A fitted model's guesses for known or invented materials

Task: estimate the ML-r2SCAN+rVV10 and r2SCAN result for GaInTe3 (space group Cc).
Answer: largest longitudinal open-circuit electric field per unit uniaxial stress 45 mV m/N